Estimated by a model fitted to DFT

Q: What does estimated r²SCAN+rVV10 give for cubic Xe(110)/cubic SrSe(100)?
A: The work of separation W$_{sep}$ is 0.14 J m⁻².

Q: What does estimated r²SCAN+rVV10 give for the NiSi$_2$(110) (fluorite structure)/Sr(111) interface (remark: this method has passed no lab check, and failed one on pairs that react)?
A: The work of separation W$_{sep}$ is 2.07 J m⁻².